Machine-learning estimates, not calculations

[ML-predicted HSE06] cubic Y2O3 (space group Ia-3), Cu_Y substitution next to a W_Y substitution (remark: shallow levels aren't counted): -2/-3 level relative to the VBM = 5.48 eV
[estimated HSE06] hexagonal BN, Y replacing a B atom beside In in place of one B atom (remark: shallow levels aren't counted): (+1/0) level measured from the valence band maximum = 1.35 eV
[ML-predicted HSE06] rutile GeO2 (space group P42/mnm), empty Ge lattice site and Fe at an interstitial site on neighbouring sites (remark: shallow levels aren't counted): transition level above valence band (-1/-2) = 2.55 eV
[surrogate HSE06] rock-salt MgO, nearest-neighbour pair of the Sc-on-Mg substitution and interstitial C (remark: shallow levels aren't counted): (+5/+3) level measured from the valence band maximum = 0.92 eV
[ML-estimated HSE06] sinoite (Si2N2O), first-neighbour pair formed by the Ti-on-Si substitution and Nb on the Si sublattice (remark: shallow levels aren't counted): transition level above valence band (-2/-3) = 6.54 eV
[ML-HSE06] wurtzite GaN, Fe on Ga's site next to interstitial Cr (remark: shallow levels aren't counted): +2/+1 ionization level above the VBM = 1.2 eV
[ML-predicted HSE06] fluorite CeO2, Na substituting for Ce in the first coordination shell of the In-on-Ce substitution (remark: shallow levels aren't counted): ε(0/-1) referenced to the valence band edge = 0.91 eV
[ML-predicted HSE06] 2H-MoS2, first-neighbour pair formed by a single F interstitial and the Li-on-Mo substitution (remark: shallow levels aren't counted): -1/-2 ionization level above the VBM = 0.6 eV
[ML-HSE06] InGaZnO4 (space group P2/m), substitutional Mn on the Zn sublattice next to interstitial O, an ordered alloy (remark: shallow levels aren't counted): ε(+2/+1) − E_V = 0.44 eV
[ML-predicted HSE06] diamond-cubic Ge, Be atom occupying a Ge site paired with interstitial Cr (remark: shallow levels aren't counted): position of the 0/-1 level above the VBM = 0.67 eV
[estimated HSE06] Si-I, N_i interstitial next to a Ni atom at an interstitial site (remark: shallow levels aren't counted): energy of the 0/-1 transition above the valence band top = 0.76 eV
[ML-predicted HSE06] monoclinic HfO2 (space group P21/c), substitutional Mn on the Hf sublattice beside an As atom occupying a Hf site (remark: shallow levels aren't counted): (-5/-6) level measured from the valence band maximum = 5.63 eV
[ML-estimated HSE06] bixbyite In2O3, Be on In's site next to Mo on In's site (remark: shallow levels aren't counted): transition level above valence band (+2/+1) = 2.06 eV
[estimated HSE06] tetragonal rutile SnO2, La-on-Sn substitution in the first coordination shell of Al at a site normally held by Sn (remark: shallow levels aren't counted): transition level above valence band (0/-1) = 1.14 eV
[ML-HSE06] β-Ga2O3, C on O's site next to W on Ga's site (remark: shallow levels aren't counted): +2/+1 level, VBM-referenced = 2.02 eV
[ML-predicted HSE06] 3C-SiC (space group F-43m), substitutional Ru on the Si sublattice next to a Sc atom occupying a C site (remark: shallow levels aren't counted): ε(0/-1) − E_V = 2.1 eV
[ML-HSE06] wurtzite AlN, Ga_N-Li_Al pair (remark: shallow levels aren't counted): E(+4/+3) − E_VBM = 0.7 eV
[ML-HSE06] zinc-blende SiGe, Mg on Ge's site next to P on Ge's site, an ordered alloy (remark: shallow levels aren't counted): thermodynamic charge transition level (+1/-1) from the valence band = 0.03 eV
[surrogate HSE06] fluorite CaF2, nearest-neighbor pair of a V_Ca vacancy and substitutional carbon on the calcium sublattice (remark: shallow levels aren't counted): 0/-2 thermodynamic level (from VBM) = 5.84 eV
[estimated HSE06] bulk 2H-WSe2, Ga on W's site next to interstitial C (remark: shallow levels aren't counted): transition level above valence band (0/-1) = 0.52 eV
[ML-estimated HSE06] bulk 2H-WS2, nearest-neighbour pair of the Cl_S substitutional defect and the S monovacancy (remark: shallow levels aren't counted): transition level for 0/-1 relative to the VBM = 1.28 eV
[ML-predicted HSE06] cuprite (Cu2O), complex of Ag substituting for Cu and F replacing an O atom (remark: shallow levels aren't counted): position of the +1/0 level above the VBM = 0.8 eV
[ML-DFT-HSE06] cubic boron arsenide, N interstitial defect adjacent to a vanadium interstitial defect (remark: shallow levels aren't counted): (+/0) donor level above the valence band = 0.07 eV
[ML-HSE06] α-quartz SiO2, Cd occupying one Si site and the As-on-Si substitution side by side (remark: shallow levels aren't counted): transition level above valence band (+1/0) = 0.89 eV